Crystal  Functional  Remark  Electron barrier from the first layer into the second layer [eV]
InAlAs (In content 87.5%)–Al0.3125Ga0.6875P0.125Sb0.875 heterointerface (substrate: InAs(001))  ML-HSE06 + SOC  this method failed a lab check  0.9
Al0.125Ga0.875As0.5P0.5–In0.125Ga0.875As0.4375P0.5625 heterointerface (substrate: In0.25Al0.75P(001))  ML-HSE06 + SOC  this method failed a lab check  -0.1
In0.1875Ga0.8125As0.8125P0.1875–In0.1875Ga0.8125P0.8125Sb0.1875 heterointerface (substrate: GaAs(110))  ML-HSE06 + SOC  this method failed a lab check  0.3
InGaP (In content 81.25%)–MgSTe (Te content 43.75%) heterointerface (substrate: In0.125Al0.875Sb(001))  ML-HSE06 + SOC  this method failed a lab check  1.2
Si0.71875Ge0.28125/Si0.96875Ge0.03125 on Ge(001)  ML-HSE06 + SOC  this method failed a lab check  -0.2
SiGe (Ge content 68.75%)–In0.0625Ga0.9375As0.875P0.125 heterointerface (substrate: AlAs0.75P0.25(110))  ML-HSE06 + SOC  this method failed a lab check  0.1
In0.5Al0.1875Ga0.3125As–InAlP (In content 87.5%) heterointerface (substrate: Al0.1875Ga0.8125Sb(001))  ML-HSE06 + SOC  this method failed a lab check  0.3
In0.25Ga0.75As0.375P0.625–GaP heterointerface (substrate: GaP(001))  ML-HSE06 + SOC  this method failed a lab check  0.1
InGaSb (In content 12.5%)–Hg0.5Cd0.25Mg0.25Se heterointerface (substrate: Zn0.125Cd0.875Se(001))  ML-HSE06 + SOC  this method failed a lab check  -0.8
InAlP (In content 31.25%)–GaP heterointerface (substrate: GaAs(110))  ML-HSE06 + SOC  this method failed a lab check  0.1
Si0.25Ge0.75/Al0.375Ga0.625As on Si0.25Ge0.75(001)  ML-HSE06 + SOC  this method failed a lab check  0.2
InAlSb (In content 37.5%)–In0.25Al0.75As0.375Sb0.625 heterointerface (substrate: In0.125Al0.875Sb(001))  ML-HSE06 + SOC  this method failed a lab check  -0.3
AlAs–In0.25Al0.75As0.125P0.875 heterointerface (substrate: GaAs(001))  ML-HSE06 + SOC  this method failed a lab check  -0.2
In0.375Ga0.625As/Si0.875Sn0.125 on InP(001)  ML-HSE06 + SOC  this method failed a lab check  0.0
InAs–Hg0.25Mg0.75S0.9375Te0.0625 heterointerface (substrate: InAs0.9375Sb0.0625(001))  ML-HSE06 + SOC  this method failed a lab check  0.7
HgZnSe (Hg content 18.75%)–InGaAs (In content 6.25%) heterointerface (substrate: GaAs(001))  ML-HSE06 + SOC  this method failed a lab check  0.2
In0.375Al0.5Ga0.125P–Al0.875Ga0.125As0.6875Sb0.3125 heterointerface (substrate: GaAs(110))  ML-HSE06 + SOC  this method failed a lab check  -0.1
Hg0.25Mg0.75Te/Zn0.4375Mg0.5625Te on Zn0.125Cd0.875Te(001)  ML-HSE06 + SOC  this method failed a lab check  0.5
SiGe (Ge content 71.875%)–Al0.625Ga0.375As0.5Sb0.5 heterointerface (substrate: In0.375Ga0.625As(110))  ML-HSE06 + SOC  this method failed a lab check  0.6
In0.4375Al0.3125Ga0.25Sb/GaSb on InP(001)  ML-HSE06 + SOC  this method failed a lab check  0.1
In0.125Ga0.875P/GaAs0.125P0.625Sb0.25 on In0.25Al0.75P(001)  ML-HSE06 + SOC  this method failed a lab check  0.1
Zn0.6875Cd0.3125Se/Al0.875Ga0.125As on Zn0.75Cd0.25Se(001)  ML-HSE06 + SOC  this method failed a lab check  0.5
Al0.875Ga0.125P0.6875Sb0.3125–InAs heterointerface (substrate: AlAs0.4375P0.5625(001))  ML-HSE06 + SOC  this method failed a lab check  -0.5
AlAsSb (Sb content 75%)–MgS heterointerface (substrate: GaSb(110))  ML-HSE06 + SOC  this method failed a lab check  -0.3
GaAs–InGaAs (In content 18.75%) heterointerface (substrate: Al0.8125Ga0.1875P(001))  ML-HSE06 + SOC  this method failed a lab check  -0.2
AlGaP (Al content 56.25%)–AlAs heterointerface (substrate: Si0.375Ge0.625(001))  ML-HSE06 + SOC  this method failed a lab check  0.2
InP–Hg0.6875Zn0.125Cd0.1875S heterointerface (substrate: InP(001))  ML-HSE06 + SOC  this method failed a lab check  -0.8
Al0.125Ga0.875As0.75Sb0.25–Zn0.0625Mg0.9375S0.75Se0.25 heterointerface (substrate: GaAs(001))  ML-HSE06 + SOC  this method failed a lab check  0.2
In0.6875Ga0.3125As0.8125P0.1875–In0.25Al0.75As0.25Sb0.75 heterointerface (substrate: InP(001))  ML-HSE06 + SOC  this method failed a lab check  0.9
InAlSb (In content 18.75%)–MgSeTe (Te content 25%) heterointerface (substrate: GaSb(110))  ML-HSE06 + SOC  this method failed a lab check  -0.3
GaAsSb (Sb content 43.75%)–In0.625Al0.375As0.8125P0.1875 heterointerface (substrate: GaAs(001))  ML-HSE06 + SOC  this method failed a lab check  -0.1
Zn0.375Cd0.625S0.0625Se0.9375–InGaAs (In content 62.5%) heterointerface (substrate: GaAs(001))  ML-HSE06 + SOC  this method failed a lab check  -0.1